Task: estimate the ML-r2SCAN+rVV10 result for a L12 VIr<sub>3</sub>(100)/tetragonal Hf<sub>3</sub>Te<sub>2</sub>(001) junction.
Answer: V<sub>CPD</sub> 1.11 eV

Task: estimate the ML-r²SCAN result for NiPtRhO6 in P-31c.
Answer: density of states at the Fermi energy including spin-orbit interaction 0.349 per eV per atom

Task: estimate the ML-r2SCAN + SOC result for orthorhombic Ru<sub>3</sub>S<sub>13</sub>Sb<sub>3</sub>Sn<sub>8</sub> in Pnma.
Answer: spin-splitting parameter α of the valence band 0.0000 eV Å

Q: What does ML-r²SCAN give for NaS12Sn2VO24 in R-3?
A: The magnetic energy difference ΔE = E<sub>other</sub> − E<sub>FM</sub> (lowest-energy other order) is 1 meV per magnetic atom.